Provenance: each value below was estimated by a machine-learned model emulating the named method, and none was calculated or measured. Some random noise has been added.

With the estimated HSE06 functional, the pair binding strength (energy by which the neutral pair lies below its separate neutral constituents) for the nearest-neighbour configuration of an extra vanadium atom between lattice sites and Sb substituting for O in β-Ga2O3 works out to about 2.47 eV.
Applied to the nearest-neighbour configuration of substitutional Sc on the Zr site and the Mg_Si substitutional defect in ZrSiO4 (I41/amd), estimated HSE06 gives the binding energy (cost of moving the two defects far apart, all species neutral) as -0.5 eV.
For a single S atom replacing O paired with the Hf_Y substitutional defect at nearest-neighbour distance in bixbyite Y2O3 (remark: all defects neutral), the estimated HSE06 defect-pair binding energy is 0.7 eV.
Estimated HSE06 binding energy (energy released when two neutral defects form a neutral pair) for a defect pair in zinc-blende CdTe with F at a site normally held by Te next to Ge substituting for Cd: 1.2 eV.
Evaluating the association energy (energy released on pairing, with all species neutral) for CeO2 (Fm-3m) with the vanadium interstitial sitting right next to interstitial Co with estimated HSE06 gives about 0.9 eV.
The short answer is that the estimated HSE06 pair binding energy (energy of the isolated neutral defects minus that of the neutral pair) for the 1NN complex of Nb at an interstitial site with one W atom in an interstitial position in quartz-type GeO2 is 1.2 eV.
Going by estimated HSE06, the association energy (energy released on pairing, with all species neutral) for the first-neighbour pair formed by an extra vanadium atom between lattice sites and an interstitial Mn atom in bulk 2H-WSe2 should be 2.78 eV.
Result for a defect pair in bulk 2H-MoS2 with Co at an interstitial site next to the Fe_i defect (remark: all defects neutral), estimated HSE06 level, pairwise binding energy: 1.4 eV.
What does estimated HSE06 give for the neutral-state binding energy of the nearest-neighbour configuration of a single Hf interstitial and a single S atom replacing Se in ZnSe? 0.5 eV.
The estimated HSE06 number for the binding energy of bulk 2H-WS2 with substitutional Cu on the W site sitting right next to the Se-on-S substitution (remark: all defects neutral) is 0.17 eV.
In the estimated HSE06 description of TiO2 (P42/mnm) in which a single Ti vacancy has captured the Zn interstitial, the neutral-pair binding energy is 6.6 eV.
[estimated HSE06] The pair binding strength (energy by which the neutral pair lies below its separate neutral constituents) for the nearest-neighbour pair of an extra Cl atom between lattice sites and the Hf interstitial in zinc-blende BAs is 1.13 eV.
Question: For 3C-SiC with an interstitial Ru atom sitting right next to the P-on-C substitution (remark: all defects neutral), what is the pair binding energy in estimated HSE06? Answer: 0.9 eV.
This section concerns a complex of F on the O sublattice and a single S atom replacing O at nearest-neighbour separation in β-Ga2O3 (remark: all defects neutral), whose defect-pair binding energy in estimated HSE06 is -0.5 eV.
In the case of the nearest-neighbour pair of substitutional H on the O site and an interstitial Ti atom in Sc2O3 (Ia-3), the pairing energy (isolated neutral defects minus neutral pair, positive if bound) from estimated HSE06 is 1.5 eV.
Using estimated HSE06, we find that the neutral-pair binding energy (positive when the pair is more stable than its separate neutral parts) for interstitial B with the La_Cu substitutional defect as its nearest neighbour in Cu2O is 1.2 eV.
In the estimated HSE06 description of the W interstitial immediately neighbouring an interstitial Ta atom in CdTe, the binding energy (cost of moving the two defects far apart, all species neutral) is about 3.7 eV.
